| Crystal | Space group | Case | Functional | Remark | Result |
|---|---|---|---|---|---|
| In0.8125Al0.1875As0.1875P0.8125/In0.4375Al0.5625As0.875P0.125 on InP(110) | - | - | ML-HSE06 + spin-orbit coupling | this method failed a lab check | CBO (In0.4375Al0.5625As0.875P0.125 relative to In0.8125Al0.1875As0.1875P0.8125) 0.2 eV |
| Mn5V5B4S2 | No. 1 | - | ML-r2SCAN | - | enthalpy of formation -0.6 eV atom⁻¹ |
| Zr4Ta3Ti2N2(1 0 2) surface | No. 123 | - | ML-r2SCAN | - | surface energy 2.2 J/m^2 |
| Li2Mn5Al3 | R-3m | - | ML-r2SCAN | - | free-carrier plasma frequency 2.7 eV |
| interface between YIn3 and Si(001), with B segregation | - | - | ML-r2SCAN with HSE06 band edges | this method failed a lab check | φBn 0.3 eV |
| tin-gallium-indium-arsenic glass (51 at.% Sn, 5 at.% Ga, 5 at.% In and 39 at.% As) | - | - | ML-r2SCAN+rVV10 | a learned potential made the glass | Young modulus 46 GPa |
| BiOsO4 | No. 52 | - | ML-B3LYP | without LO-TO splitting | highest Γ-point phonon frequency 813 cm⁻¹ |
| crystalline Lu–a-HfSiO4 interface, interfacial oxygen 2 nm⁻² | - | - | ML-r2SCAN | a learned potential made the glass | work per unit area to separate the interface without relaxation 3.9 J/m^2 |
| Ac2P5 | Cmcm | - | ML-r2SCAN+rVV10 | - | enthalpy of formation -1.0 eV atom⁻¹ |
| ZnTa2O6(2 0 -1) surface | No. 12 | from the bulk band edges | ML-r2SCAN+U | - | VBM depth below vacuum 8.4 eV |
| amorphous Hf81Si19 oxide | - | - | ML-r2SCAN | a learned potential made the glass | static dielectric constant ε0 15 |
| Cd3O(SO4)2(1 0 1) surface | No. 11 | - | ML-r2SCAN | - | surface energy 0.5 J/m^2 |
| DyNiGa5(0 0 1) surface | No. 123 | - | ML-PBEsol | - | electron work function 4.1 eV |
| K2SrP4O12 | No. 125 | absolute temperature 300 K | ML-r2SCAN | - | lattice thermal conductivity κ_pure of isotopically pure material 1.9 W/(m·K) |
| YPd4ZnSi2 | No. 166 | - | ML-r2SCAN | - | enthalpy of formation -0.7 eV atom⁻¹ |
| MoS2 monolayer channel with an a-Ti0.8Mg0.2O1.8 dielectric | - | - | ML-r2SCAN with hybrid band edges | a learned potential made the glass; this method failed a lab check | conduction-edge offset (barrier for electrons) 0.9 eV |
| Sc2AgAu(1 1 1) surface | No. 225 | - | ML-r2SCAN | - | surface energy 1.3 J/m^2 |
| In4AlN5 | No. 20 | absolute temperature 300 K | ML-r2SCAN | - | lattice thermal conductivity κ_pure of isotopically pure material 45 W/(m·K) |
| IrSiSe(1 1 1) surface | No. 14 | from the bulk band edges | ML-HSE06 | - | VBM depth below vacuum 5.7 eV |
| Si28.4Ca7.7Y6.9O21.1N35.9 glass | - | - | ML-r2SCAN+rVV10 | a learned potential made the glass | density (d) 3.3 g/cm3 |
| Ni3SnSe2S2(0 1 0) surface | No. 5 | - | ML-PBEsol | - | electron work function 5.3 eV |
| Co2Ni14Sn32PdPt7 | No. 36 | - | ML-r2SCAN+rVV10 | - | shear modulus of elasticity 51 GPa |
| Mg4Cu16GePd3(0 1 0) surface | No. 44 | - | ML-r2SCAN | - | surface energy 1.4 J/m^2 |
| GaSb0.75As0.25/Ga0.8125Al0.1875Sb heterojunction, pseudomorphic on In0.75Al0.25As(001) | - | - | ML-HSE06 + spin-orbit coupling | this method failed a lab check | CBO (Al0.1875Ga0.8125Sb relative to GaAs0.25Sb0.75) 0.4 eV |